| Compound | Symmetry | Case | Theory | Surface formation energy [J m⁻²] |
|---|---|---|---|---|
| Ba2CeF8 | Pnma | (001) surface | ML-r²SCAN | 0.43 |
| La3Pt5Li | P63/mmc, hexagonal | (20-21) surface plane | ML-GGA-PBEsol | 1.22 |
| Ru2SmGe2 | P4/nmm, tetragonal | (001) surface plane | ML-r²SCAN | 1.52 |
| Cu2Na13 | P-1, triclinic | (100) surface plane | ML-r²SCAN+rVV10 | 0.29 |
| Ba3Ir4Al16 | I4/mmm | (001) surface | ML-r²SCAN+rVV10 | 0.66 |
| ordered MgGe0.5Si0.5P2 | I-4, tetragonal | (100) surface plane | ML-r²SCAN+rVV10 | 1.14 |
| Cu6GeAs | Fm-3m | (100) surface | ML-r²SCAN | 1.05 |
| Re5Si3 | I4/mcm, tetragonal | (001) surface plane | ML-GGA-PBEsol | 2.41 |
| ZnB2Se4 | I-4, tetragonal | (110) surface plane | ML-r²SCAN | 0.41 |
| Pd8Ni9Cr9Tl | Cmcm, orthorhombic | (100) surface plane | ML-r²SCAN | 1.28 |
| AlZnRuNi | F-43m, cubic | (110) surface plane | ML-r²SCAN | 2.15 |
| CaSrSb | P4/nmm, tetragonal | (001) surface plane | ML-r²SCAN | 0.45 |